Machine-learned estimates follow: all values approximate what the named method would give, and none is a calculation or measurement. Some random noise has been added.

Note on RuAl(110) deposited over 2.6 atoms of fluorine per square nanometre on VC(001) (remark: not checked against measurements): relaxed separation work with ML-predicted r2SCAN meta-GGA is 1.4 J m-2.
ML-predicted r²SCAN+rVV10 puts the relaxed separation work for Ga(010)/BeO(11-20) with 5.9 oxygen atoms per square nanometre between film and substrate (remark: this method failed a lab check: a work of adhesion's change between two substrates) at 1.3 J m-2.
For the relaxed separation work for the In(101)/Al-ended LiAlO<sub>2</sub>(101) interface with 9.6 atoms of silicon per square nanometre (remark: not checked against measurements), the ML-predicted r2SCAN meta-GGA value is 0.9 J m-2.
Checked the ML-predicted r²SCAN+rVV10 work of adhesion (energy per area to part the interface into relaxed surfaces, leaving the impurity where the energy is lower) for the In(101)/Nb-ended Nb<sub>2</sub>AlC(0001) interface after the addition of 5.3 sulfur atoms per square nanometre (remark: this method has passed no lab check, and failed one on pairs that react) and got 1.4 J m-2.
The short answer is that the ML-predicted r²SCAN+rVV10 work of separation (relaxed separated slabs minus the joined interface, per unit area, with the impurity on its preferred side) for the Pd(001)/Sr-ended SrSnO<sub>3</sub>(010) interface after the addition of magnesium at 3.1 atoms per nm² (remark: this method failed a lab check: a work of adhesion's change between two substrates) is 1.8 J m-2.
Our ML-predicted r²SCAN+rVV10 estimate of the relaxed adhesion energy (work per area to split the interface, minimized over which surface keeps the impurity) for an overlayer of Ni(001) on tetragonal zirconia-structured ZrO<sub>2</sub>(101) with magnesium at an areal density of 13.2 nm^-2 at the buried interface (remark: this method failed a lab check: a work of adhesion's change between two substrates) is about 1.2 J m-2.
Within the ML-predicted r2SCAN meta-GGA approximation, the relaxed film-substrate work of separation for the Sn(100)/β-gallia-structured Ga<sub>2</sub>O<sub>3</sub>(100) stack with zirconium at a coverage of 0.50 ML between the layers (remark: not checked against measurements) takes the value about 0.9 J m-2.
The ML-predicted r2SCAN meta-GGA relaxed separation work (lower of the values for leaving the impurity on the film or on the substrate) for Ag(111) on Ti-ended Ti<sub>5</sub>Si<sub>3</sub>(10-11) with 2.5 atoms/nm² of oxygen trapped beneath the film (remark: not checked against measurements) is 1.5 J m-2.
The ML-predicted r2SCAN meta-GGA number for the work of separation of an overlayer of TiAl(101) on Ti<sub>2</sub>N(101) with 6.2e14 atoms/cm² of fluorine at the buried interface (remark: not checked against measurements) is about 0.96 J m-2.
For the Rh(111)-on-PtCoO<sub>2</sub>(11-20) interface carrying 4.3e14 atoms/cm² of nitrogen (remark: not checked against measurements), ML-predicted r2SCAN meta-GGA gives the relaxed work of separation (impurity left on the energetically preferred surface) as 1.7 J m-2.
The entry for Ag(001) in contact with tetragonal zirconia-structured ZrO<sub>2</sub>(001) across an interface containing fluorine at 1 monolayer coverage (remark: not checked against measurements) records the ML-predicted r2SCAN meta-GGA relaxed adhesion energy (work per area to split the interface, minimized over which surface keeps the impurity) as 1.24 J m-2.
For the work of separation (relaxed separated slabs minus the joined interface, per unit area, with the impurity on its preferred side) for Pd(111) in contact with α-cristobalite-structured SiO<sub>2</sub>(101) across an interface containing 9.8 fluorine atoms per square nanometre (remark: this method failed a lab check: a work of adhesion's change between two substrates), the ML-predicted r²SCAN+rVV10 value is about 0.94 J m-2.
ML-predicted r2SCAN meta-GGA | Au(001) on bixbyite-structured In<sub>2</sub>O<sub>3</sub>(110) with 5.5e14 atoms/cm² of silicon between them (remark: not checked against measurements) | work of separation after relaxation | 1.4 J m-2
At the ML-predicted r²SCAN+rVV10 level, the work of separation (relaxed, with the impurity staying on whichever surface gives the lower energy) for a layer of Pd(001) on a substrate of InTaO<sub>4</sub>(-111) with magnesium at 8.4 atoms per nm² sandwiched between them (remark: this method failed a lab check: a work of adhesion's change between two substrates) is 2.22 J m-2.
